These calculated values have been blurred a little, so none is exact

Compound	System	Theory	Remark	Result
polar orthorhombic HfO2	substitutional N on the O sublattice next to Ta on the Hf site	approximate HSE06	some electrons of N_O–Ta_Hf(-8) may be the host's own; N_O–Ta_Hf(-8) may not be converged; some electrons of Ta_Hf(-5) may be the host's own; Ta_Hf(-5) may not be converged	pair binding energy (N_O(-1) + Ta_Hf(-5) + 2 e⁻ → N_O–Ta_Hf(-8)) -0.97 eV
α-quartz SiO2	C on Si's site next to a vacancy of O	approximate HSE06	C_Si–v_O(0) may not be converged; C_Si–v_O(0) has rearranged away from the named sites	association energy for C_Si(0) + v_O(0) → C_Si–v_O(0) 0.85 eV